Estimated by a model fitted to DFT

estimated r2SCAN predicts that interstitial Ni diffusion in corundum aluminium oxide (space group R-3c) (triply positive) has a migration barrier of 3.39 eV.

ML-HSE06 predicts that As migration by the vacancy mechanism in SiC (space group P63mc) (4H, on Si's site, paired with a vacancy of Si, charge 0) has a migration barrier of 5.15 eV.